ScZrNiSi2 (C2/m) by ML-r²SCAN → reflectivity (650 nm) 49.7 %